A fitted model's guesses for real and hypothetical materials (not simulated directly).

crystal & space group & case & functional & remark & result \\
\hline
Cs2BaPaSe4 & P2/m & - & ML-r2SCAN+rVV10 & - & effective mass (holes) 11.7 mₑ \\
YIn in contact with AlGaAs2(001) & - & - & ML-r²SCAN & - & interfacial energy γ -0.89 J/m² \\
Ta & Im-3m, cubic & dilute limit of Au doping & ML-r²SCAN & - & enthalpy of solution from the pure element -0.37 eV \\
non-crystalline Nb0.64Si0.36O2.32 & - & - & ML-r2SCAN+rVV10 & a learned potential made the glass & formation energy relative to the pure elements -2.87 eV per atom \\
Sr5Sb3 & P63/mcm, hexagonal & neutral Sb monovacancy, Sb-rich conditions & ML-r2SCAN+rVV10 & - & E_f 3.94 eV \\
VCo2SnO6 & C2/c, monoclinic & temp. 300 K & ML-r2SCAN+U & - & isotopically pure lattice thermal conductivity 12.3 W/(m·K) \\
RbCeAsO4 & P21/m, monoclinic & - & ML-r²SCAN & - & conduction-band effective mass 44 mₑ \\
ZrRuSi on Ge(001) & - & - & ML-r2SCAN with HSE06 band edges & this method failed a lab check & Schottky barrier height for electrons 0.46 eV \\
TiAlTc2(110) slab & Fm-3m, cubic & - & ML-r²SCAN & - & electron work function 4.56 eV \\
interface of In0.5Al0.5Sb with In0.6875Al0.3125As, strained to GaSb (001) & - & - & ML-HSE06 with spin–orbit coupling & this method failed a lab check & band offset VBM(In0.5Al0.5Sb) − VBM(In0.6875Al0.3125As) 0.60 eV \\
MgSiP2 & I-42d, tetragonal & Al substituting for Mg & ML-HSE06 & further charges may be stable & donor level (+/0) above Ev 1.96 eV \\
KHg5Cl11 & C2/m, monoclinic & interstitial K diffusion, ion charge: 1, path: the easiest & ML-r2SCAN+rVV10 on a learned potential's paths & - & migration energy barrier 0.63 eV \\
RaFe2Se4 & I4/m, tetragonal & - & ML-r2SCAN+rVV10 & - & lattice contribution to the thermal conductivity at room temperature (directional average, single isotope per element, r2SCAN + BTE) 1.71 W/(m·K) \\
non-crystalline Hf0.59Al0.23La0.18O1.795 & - & - & ML-r2SCAN with HSE06's shift & a learned potential made the glass; this method failed a lab check & estimated optical band gap (Tauc) 5.63 eV \\
AgPbB5O9 & P21/c, monoclinic & B self-interstitial & ML-r2SCAN with HSE06 band edges & further charges may be stable & donor level (+/0) above Ev 2.94 eV \\
Hf6Te & C2/c, monoclinic & - & ML-r²SCAN & without LO-TO splitting & highest optical phonon frequency at Γ 192 cm⁻¹ \\
Na4Co2TeO3 & Pmc21, orthorhombic & temp. 300 K & ML-r2SCAN+U & - & isotopically pure lattice thermal conductivity 2.07 W/(m·K) \\
natrotantite (Na2Ta4O11) & - & - & ML-r²SCAN & - & effective mass (holes) 3.16 mₑ \\
interface of MgS0.3125Se0.6875 with AlAs0.4375Sb0.5625, strained to Zn0.375Mg0.625Se (001) & - & - & ML-HSE06 with spin–orbit coupling & this method failed a lab check & band offset VBM(MgS0.3125Se0.6875) − VBM(AlAs0.4375Sb0.5625) -2.26 eV \\
Ag2Al2Te3S & C2, monoclinic & Cr substituting for Al & ML-r2SCAN+rVV10 with HSE06 band edges & further charges may be stable & donor level (+/0) above Ev 0.33 eV \\
Zn6InGa8Sb9Te6 & C2 & - & ML-r2SCAN+rVV10 & - & shear elastic modulus 28.5 GPa \\
Sr3NiO4 & R-3 & at 300 K & ML-r2SCAN+U & - & isotopically pure lattice thermal conductivity 4.2 W/(m·K) \\
ZrNi2Ga on CdTe(001) & - & - & ML-r²SCAN & - & interfacial energy γ 0.30 J/m² \\
NaNbO3 & R3c, rhombohedral & Pm substituting for Na, optimal growth conditions for forming the defect & ML-r2SCAN with HSE06 band edges & further charges may be stable & formation energy for EF in the middle of the band gap -2.42 eV \\
Ce4SiS3 & C2/c, monoclinic & - & ML-r²SCAN & - & estimated bandgap energy 0.00 eV \\
V2O5 & Pmmn & - & ML-r²SCAN & - & lattice contribution to the thermal conductivity at room temperature (directional average, single isotope per element, r2SCAN + BTE) 6.4 W/(m·K) \\
non-crystalline W0.79In0.12Sn0.09O2.73 & - & - & ML-r2SCAN+rVV10 & a learned potential made the glass & density 5.64 g cm⁻³ \\
SiAs4S8 & F-43m, cubic & Si self-interstitial & ML-HSE06 & further charges may be stable & donor level (+/0) above Ev 1.34 eV \\
AlInN2(100) [wurtzite (11-20)]/Si(111) heterostructure & - & - & ML-r2SCAN+rVV10 with HSE06 band edges & - & band offset VBM(AlInN2) − VBM(Si) -1.46 eV \\
CuInSeS & I212121, orthorhombic & neutral Cu monovacancy, Cu-rich conditions & ML-r²SCAN & - & E_f 0.42 eV \\
SrLu2O(OH)6·2H2O & P-1, triclinic & - & ML-HSE06 & - & estimated bandgap energy 5.87 eV \\
SrTiO3(110) covered by CuInO2(11-20) & - & - & ML-r2SCAN+rVV10 & this method failed a lab check & work of separation 1.32 J/m² \\